Machine-learning estimates, not calculations

estimated HSE06 predicts that the first-neighbour pair formed by N at an interstitial site and Li occupying one Zn site in wurtzite ZnO has a binding energy for E_F pinned at the valence band's top of 1.93 eV. estimated HSE06 predicts that Fe on the Al sublattice directly beside Y occupying one Al site in α-Al2O3 (R-3c) has a neutral complex dissociation energy of 0.17 eV. surrogate HSE06 gives Ag replacing an In atom paired with Mo replacing an In atom in bixbyite In2O3 a pair binding energy for a Fermi level at the conduction band's bottom of 1.48 eV. ML-estimated HSE06 predicts that vanadium (V, which isn't a vacancy) on Si's site next to interstitial Na in 4H-SiC (P63mc) has an association energy for vanadium_Si^-1 + Na_i^+1 ⇌ (vanadium_Si–Na_i)^0 (energy cost of separating the pair) of 0.92 eV.